Estimates, from a fitted model

Columns: ML-estimated thermal conductivity [W/mK]; ML-estimated bulk modulus [GPa]; ML-estimated formation energy [eV/atom]; ML-estimated volume per atom [Å³]
CdSiLi2 (I-42d, #122) 2.57, 47.1, -0.25, 16.46
VRhGe 8.7, 179, -0.50, 14.42
CsSe 0.69, 13.7, -1.15, 43.9
Sc0.2Yb1.8Si2O7 4.19, 152, -3.49, 12.40
Nd2Fe2O5 2.54, 136, -2.75, 12.63
OPrSeZn 2.42, 76, -2.28, 19.23
LiCaF3 3.76, 75, -3.82, 11.06
Cd3Cu2Pt10 59, 203, -0.24, 15.30
LiCrSb (F-43m, #216) 10.4, 51, -0.35, 18.53
Ti3.96Ge0.04 20.6, 106, -0.05, 17.56
GeScTe3 1.54, 32.0, -0.75, 29.9
R-3m BaZn4As3 1.48, 54, -0.54, 21.8
Co2NiSb 18.5, 154, -0.09, 13.03
Sr6HfGa2P6O26 1.46, 88, -3.08, 13.35
CsCl0.5I0.5 (Pm-3m, #221) 0.80, 15.0, -2.05, 41.4
Mn4Tl2S9 1.55, 36.4, -0.64, 21.5
CaCoZrP3Se12 1.18, 28.2, -0.63, 25.7
NaAgTe 0.61, 32.5, -0.60, 25.6
Cu3NbAs3.9Se0.1 (P-43m, #215) 10.3, 58, -0.24, 19.56
Cd0.93Al0.07Cr2Se3.88 2.83, 80, -0.74, 22.1
Sr(KO)2 3.04, 46.6, -2.02, 19.94
Er2CrO6 3.37, 138, -3.02, 12.49
Ce0.84Gd0.16O1.95 7.0, 196, -3.80, 13.41
Mn3Ge2Te6 1.60, 28.3, -0.34, 27.6